# Approximate values from a learned model for real and hypothetical materials

Calculations on cubic TbNaCs2Cl6 (Fm-3m) with ML-r2SCAN+rVV10 shifted to the HSE06 gap yield an absorption coefficient at 589 nm from direct transitions of 0 per μm.

With ML-r2SCAN shifted to the HSE06 gap, we obtain for triclinic AlMg2HoLi2S6 (P-1) an absorption coefficient at 589 nm from direct transitions of 0 per μm.

With ML-r2SCAN shifted to the HSE06 gap, we obtain for Rb2CuVO4 (Cmc21) an absorption coefficient at 589 nm from direct transitions of 0 per μm.

With ML-r2SCAN+rVV10 shifted to the HSE06 gap, we obtain for tetragonal BiAcOSe2 (P4/nmm) an absorption coefficient at 589 nm from direct transitions of 50 per μm.

Calculations on monoclinic LuKP4O12 (P21) with ML-r2SCAN shifted to the HSE06 gap yield an absorption coefficient at 589 nm from direct transitions of 0 per μm.

Calculations on ScAl2F9 (P-3m1) with ML-r2SCAN shifted to the HSE06 gap yield an absorption coefficient at 589 nm from direct transitions of 0 per μm.

Calculations on orthorhombic CrAl3Se6 (Pnnm) with ML-r2SCAN+rVV10 shifted to the HSE06 gap yield an absorption coefficient at 589 nm from direct transitions of 1 per μm.

With ML-r2SCAN shifted to the HSE06 gap, we obtain for tetragonal Ca2K3F7 (I4/mmm) an absorption coefficient at 589 nm from direct transitions of 0 per μm.

With ML-r2SCAN shifted to the HSE06 gap, we obtain for TlMgZrF7 (P21) an absorption coefficient at 589 nm from direct transitions of 0 per μm.

Calculations on monoclinic La8F12BrN3O3S (P21) with ML-r2SCAN+rVV10 shifted to the HSE06 gap yield an absorption coefficient at 589 nm from direct transitions of 0 per μm.

With ML-r2SCAN+rVV10 shifted to the HSE06 gap, we obtain for Na3GaSb2 (Ibam) an absorption coefficient at 589 nm from direct transitions of 20 per μm.

With ML-r2SCAN+rVV10 shifted to the HSE06 gap, we obtain for monoclinic C17H16BrFO (P21) an absorption coefficient at 589 nm from direct transitions of 0 per μm.

With ML-r2SCAN shifted to the HSE06 gap, we obtain for Eu2Sn2O7 (P21/c) an absorption coefficient at 589 nm from direct transitions of 0 per μm.

Calculations on Mg24ZnNi7O32 (P21212) with ML-r2SCAN+U shifted to the HSE06 gap yield an absorption coefficient at 589 nm from direct transitions of 0 per μm.

Calculations on monoclinic CdMg2SiTe3S (Cm) with ML-r2SCAN shifted to the HSE06 gap yield an absorption coefficient at 589 nm from direct transitions of 1 per μm.

Calculations on orthorhombic Rh5Ta4As5 (Pmn21) with ML-r2SCAN shifted to the HSE06 gap + SOC yield an absorption coefficient at 589 nm from direct transitions of 14 per μm.

Calculations on monoclinic PaCa10Sb3Br15 (C2/c) with ML-r2SCAN+rVV10 shifted to the HSE06 gap yield an absorption coefficient at 589 nm from direct transitions of 1 per μm.

With ML-r2SCAN+rVV10 shifted to the HSE06 gap, we obtain for monoclinic LiH3S2 (C2/m) an absorption coefficient at 589 nm from direct transitions of 0 per μm.

With ML-r2SCAN shifted to the HSE06 gap, we obtain for orthorhombic LiHCO2 (Cmcm) an absorption coefficient at 589 nm from direct transitions of 0 per μm.

With ML-r2SCAN+rVV10 shifted to the HSE06 gap, we obtain for CsTi3Tl6AgTe9 (Pc) an absorption coefficient at 589 nm from direct transitions of 9 per μm.

Calculations on cubic Ge4Ta2O9 (Fm-3m) with ML-r2SCAN+U shifted to the HSE06 gap yield an absorption coefficient at 589 nm from direct transitions of 0 per μm.

Calculations on Rb3NiSn3Ge6PdO18 (P-1) with ML-r2SCAN shifted to the HSE06 gap yield an absorption coefficient at 589 nm from direct transitions of 0 per μm.

Calculations on orthorhombic Lu7GdO12 (I212121) with ML-r2SCAN shifted to the HSE06 gap yield an absorption coefficient at 589 nm from direct transitions of 0 per μm.

With ML-r2SCAN shifted to the HSE06 gap, we obtain for orthorhombic calcium sodium phosphate (Pnma) an absorption coefficient at 589 nm from direct transitions of 0 per μm.

Calculations on monoclinic Re3Mn3K6IBr21 (P21) with ML-r2SCAN+U+rVV10 shifted to the HSE06 gap yield an absorption coefficient at 589 nm from direct transitions of 0 per μm.

Calculations on Ca3Ga2O6 (Pmc21) with ML-r2SCAN shifted to the HSE06 gap yield an absorption coefficient at 589 nm from direct transitions of 0 per μm.

Calculations on tetragonal ScAu2AsTe4 (I-4) with ML-r2SCAN+rVV10 shifted to the HSE06 gap yield an absorption coefficient at 589 nm from direct transitions of 51 per μm.

Calculations on CsTm(TeO3)Cl2 (P21/c) with ML-r2SCAN shifted to the HSE06 gap yield an absorption coefficient at 589 nm from direct transitions of 0 per μm.

Calculations on triclinic P5H5Se2S2 (P1) with ML-r2SCAN+rVV10 shifted to the HSE06 gap yield an absorption coefficient at 589 nm from direct transitions of 0 per μm.

With ML-r2SCAN+rVV10 shifted to the HSE06 gap, we obtain for TeH2N2OF (P21/c) an absorption coefficient at 589 nm from direct transitions of 0 per μm.

With ML-r2SCAN+rVV10 shifted to the HSE06 gap, we obtain for tetragonal ZrSrSeS2 (P4/mmm) an absorption coefficient at 589 nm from direct transitions of 15 per μm.

Calculations on CeNpS3 (Pnma) with ML-r2SCAN shifted to the HSE06 gap yield an absorption coefficient at 589 nm from direct transitions of 11 per μm.